Machine-learning estimates, not calculations

Within ML-r2SCAN, the +2 state of Pd_int in HfO2 in P21/c (monoclinic) is found to have a migration barrier of 3.72 eV. C on Si's site next to Ti on Si's site in 4H-SiC was studied in estimated HSE06, where its energy gain upon C_Si(0) + Ti_Si(-1) → C_Si–Ti_Si(-1) equals 0.26 eV.